# Machine-learning estimates for possibly hypothetical materials

* amorphous Al2O3-Ta2O5-TeO2 (molar ratio 35.2:24.8:40): ML-r2SCAN+rVV10 (remark: a learned potential made the glass) density 5.5 g/cm³
* Y4Te3 (space group I-43d, cubic): ML-r2SCAN, quasi-harmonic to first order mean linear thermal expansion at 300 K by r2SCAN 14 10⁻⁶/K
* Ac2NiTeSeO2 (space group P-4m2, tetragonal): ML-HSE06 hybrid DFT predicted band gap 0.4 eV
* PtRhO2 (space group R-3m, rhombohedral): ML-DFT (PBEsol) phonon-limited resistivity at 300 K 6 μΩ cm